Surrogate-model predictions for possibly hypothetical materials

Q: What does ML-r2SCAN+rVV10 with HSE06 band edges give for Fm-3m SrF2(111) on R-3m Ba2NF(0001)?
A: The conduction band step from Ba2NF to SrF2 is 0.93 eV.

Q: What does ML-DFT-r2SCAN give for ScZr2PtAg2Al3 [Amm2]?
A: The density of electronic states at εF is 0.604 per eV per atom.

Task: estimate the ML-DFT-r2SCAN result for LaRu2IrSi2 [Cmmm].
Answer: fraction of daylight transmitted by a 10-nm-thick film 29.3 %

Task: estimate the ML-DFT-r2SCAN result for NbCoPtZn [F-43m].
Answer: density of electronic states at εF 0.135 per eV per atom